Surrogate-model predictions

Q: What does surrogate HSE06 give for a nearest-neighbor pair of a Cu_i interstitial and a vacant silicon site in 3C-SiC?
A: The binding energy (positive if they attract) (v_Si(0) + Cu_i(+1) → v_Si–Cu_i(+1)) is 1.9 eV.

Task: estimate the ML-HSE06 result for a nearest-neighbor pair of a Cu atom at an interstitial site and Nb at a Hf site in HfO2 in Pca21 (remark: shallow levels aren't counted).
Answer: -3/-4 level relative to the VBM 5.82 eV

Q: What does ML-estimated HSE06 give for the N interstitial and the P-on-Al substitution on neighbouring sites in wurtzite AlN?
A: The reaction energy gain for P_Al(+2) + N_i(-1) → P_Al–N_i(+1) is 2.5 eV.

Task: estimate the ML-predicted HSE06 result for Ag on Zr's site next to Sr on Zr's site in monoclinic ZrO2.
Answer: pair binding energy at total charge -5 -0.79 eV

Q: What does ML-predicted HSE06 give for Ca on La's site next to interstitial F in rhombohedral LaAlO3 in R-3c?
A: The reaction energy gain for Ca_La(-1) + F_i(-1) → Ca_La–F_i(-2) is 0.03 eV.

Q: What does estimated HSE06 give for F on O's site next to Ge on Mg's site in MgO in Fm-3m (remark: shallow levels aren't counted)?
A: The +3/+1 charge-state transition energy above the VBM is 3.52 eV.

Task: estimate the ML-estimated HSE06 result for the 1NN complex of Na substituting for Al with an empty Al lattice site in theta-Al2O3 (remark: shallow levels aren't counted).
Answer: E(-1/-2) − E_VBM 2.09 eV

Task: estimate the ML-HSE06 result for Pd on Si's site next to interstitial Mn in diamond cubic Si in Fd-3m.
Answer: binding energy evaluated at the conduction band's bottom 1.43 eV

Q: What does estimated HSE06 give for the V_Si-Fe_i pair in ZrSiO4 in I41/amd (remark: shallow levels aren't counted)?
A: The 0/-1 level, VBM-referenced is 2.73 eV.

Task: estimate the ML-estimated HSE06 result for S on the Te sublattice and a single Al atom replacing Zn on neighbouring sites in cubic ZnTe.
Answer: association energy for Al_Zn(+1) + S_Te(0) → Al_Zn–S_Te(+1) 0.17 eV

Q: What does ML-HSE06 give for a chlorine atom occupying an oxygen site next to interstitial fluorine in β-Ga2O3?
A: The binding energy when E_F lies at the conduction band's bottom is 0.88 eV.

Task: estimate the estimated HSE06 result for the Na_Si-Sn_Hf pair in HfSiO4 in I41/amd.
Answer: complex binding energy with E_F at the conduction band's bottom -1.53 eV